Estimates only: a machine-learned model predicted what each named method would give, and no value below is a calculation or measurement. Some random noise has been added.

Within the ML-hybrid DFT (HSE06) approximation, the full dissociation energy (cost of separating the cluster into a vacancy and individual dopants, all neutral) for a vacancy whose nearest neighbours include two Sb and one P in Ge takes the value 4.2 eV.
Result for CuZn(110) deposited over an amount of chlorine equivalent to 0.38 ML on N-terminated TaN(0001) (tungsten carbide type) (remark: this method has passed no lab check, and failed one on pairs that react), ML-r2SCAN+rVV10 level, interfacial work of separation (both surfaces relaxed, impurity retained by the one that binds it more strongly): about 0.9 J/m².
Estimated relaxed work of adhesion for an interface holding 6.5 atoms/nm² of chromium between W(110) and B-terminated CuAl2-structured Mo2B(001) (remark: not checked against measurements) (ML-DFT (r2SCAN)): 3.9 J/m².
For a film of Rh(001) on bixbyite-structured Sc2O3(110) with sulfur at an areal density of 5.9 nm^-2 at the interface (remark: this method failed a lab check: a work of adhesion's change between two substrates), the ML-r2SCAN+rVV10 work of separation after relaxation is 0.8 J/m².
Entry for Ca on Si's site next to interstitial Ru in zinc-blende SiGe (F-43m, an ordered alloy): ML-hybrid DFT (HSE06) pair binding energy (positive means attraction) for neutral defects = 2.3 eV.
For the Pd (fcc)/SiGe(110) heterointerface hosting a single sodium interstitial (remark: an idealized interface), the dopant segregation energy (best interface site relative to the semiconductor interior, negative if the interface is preferred) at the ML-DFT (r2SCAN) level of theory is about -2.0 eV.
This section concerns a layer of Nb(110) on a substrate of orthorhombic perovskite-structured LaScO3(010) with a sheet density of 6.1e14 carbon atoms per cm² sandwiched between them (remark: this method failed a lab check: a work of adhesion's change between two substrates), whose impurity-modified work of separation in ML-r2SCAN+rVV10 is 2.23 J/m².
